| compound | space group | method | optical absorption coefficient for vertical transitions at a wavelength of 589 nm [per μm] |
|---|---|---|---|
| orthorhombic SiOF$_{2}$ | Immm | ML-r2SCAN+rVV10 shifted to the HSE06 gap | 0.0 |
| orthorhombic Ba$_{4}$OsIr$_{2}$O$_{10}$ | Cmc2$_{1}$ | ML-r2SCAN shifted to the HSE06 gap | 18.2 |
| monoclinic Pb$_{3}$(IO$_{3}$)$_{2}$Br$_{4}$ | C2/c | ML-r2SCAN shifted to the HSE06 gap+SOC | 0.0 |
| monoclinic Ag$_{2}$EuGeSe$_{2}$S$_{2}$ | C2 | ML-r2SCAN shifted to the HSE06 gap | 6.8 |
| orthorhombic TmBiO$_{3}$ | Pnma | ML-r2SCAN+U shifted to the HSE06 gap | 0.0 |
| Sb2O5 | C2/c | ML-r2SCAN shifted to the HSE06 gap+SOC | 0.6 |
| HgSiF6 | R-3 | ML-r2SCAN shifted to the HSE06 gap | 0.0 |
| tetragonal neodymium phosphate | I4$_{1}$/amd | ML-r2SCAN shifted to the HSE06 gap | 0.0 |
| K2YNpS4 | P2/m | ML-r2SCAN+rVV10 shifted to the HSE06 gap | 5.5 |
| monoclinic Na$_{2}$(SH)(SeH) | Pm | ML-r2SCAN shifted to the HSE06 gap | 0.0 |
| YUO5 | C2/c | ML-r2SCAN shifted to the HSE06 gap | 0.0 |
| monoclinic Ni(BF$_{4}$)F | C2/c | ML-r2SCAN+U shifted to the HSE06 gap | 0.0 |
| KSb(NO3)F3 | Pbca | ML-r2SCAN shifted to the HSE06 gap | 0.0 |
| monoclinic SrAc$_{2}$MoO$_{6}$ | P2$_{1}$/c | ML-r2SCAN shifted to the HSE06 gap | 0.2 |
| Fr₂LiGaP₂ | Ibam | ML-r2SCAN+rVV10 shifted to the HSE06 gap | 0.6 |
| trigonal FrSc$_{3}$(SeO$_{3}$)$_{2}$H$_{6}$ | P$\bar{3}$m1 | ML-r2SCAN shifted to the HSE06 gap | 0.0 |
| cubic TlBa$_{2}$SbO$_{6}$ | Fm$\bar{3}$m | ML-r2SCAN shifted to the HSE06 gap | 3.0 |
| orthorhombic Mn$_{2}$PuO$_{6}$ | Pnnm | ML-r2SCAN+U shifted to the HSE06 gap | 19.8 |
| monoclinic Na(O$_{2}$)F | P2$_{1}$ | ML-r2SCAN+rVV10 shifted to the HSE06 gap | 0.0 |
| orthorhombic GaMoO$_{4}$ | Cmcm | ML-r2SCAN+U shifted to the HSE06 gap | 0.1 |
| tetragonal CuMgNiF$_{6}$ | P4$_{2}$nm | ML-r2SCAN+U shifted to the HSE06 gap | 0.0 |
| monoclinic AsSe$_{2}$ | C2/m | ML-r2SCAN+rVV10 shifted to the HSE06 gap | 26.1 |
| monoclinic Cs$_{3}$Na$_{6}$La$_{3}$Au$_{2}$O$_{12}$ | P2$_{1}$/c | ML-r2SCAN shifted to the HSE06 gap | 0.0 |
| monoclinic Fr$_{2}$TlBr$_{3}$ | C2/m | ML-r2SCAN+rVV10 shifted to the HSE06 gap | 0.0 |
| Ca5Sc3Zn2Te9Au5Se6 | P-1 | ML-r2SCAN shifted to the HSE06 gap | 7.7 |
| orthorhombic Dy$_{2}$PdGeO$_{6}$ | Imma | ML-r2SCAN shifted to the HSE06 gap | 0.0 |
| tetragonal Ba$_{2}$NaS$_{6}$ | P4$_{2}$/nmc | ML-r2SCAN+rVV10 shifted to the HSE06 gap | 0.0 |
| triclinic tetratitanium heptoxide | P1 | ML-r2SCAN+U shifted to the HSE06 gap | 19.9 |
| Ca2AcAlO5 | I4/mcm | ML-r2SCAN shifted to the HSE06 gap | 0.0 |
| rhombohedral RaThAs$_{2}$ | R$\bar{3}$m | ML-r2SCAN+rVV10 shifted to the HSE06 gap | 25.8 |
| Ti2TcO6 | Imm2 | ML-r2SCAN shifted to the HSE06 gap | 0.0 |
| triclinic Ti$_{2}$Fe$_{3}$As$_{6}$TeO$_{24}$ | P1 | ML-r2SCAN+U shifted to the HSE06 gap | 0.3 |